Within ML-r2SCAN with HSE06's shift, amorphous Fe84Al16 oxide (remark: a learned potential made the glass; this method failed a lab check) is found to have a predicted Tauc gap of 3.8 eV.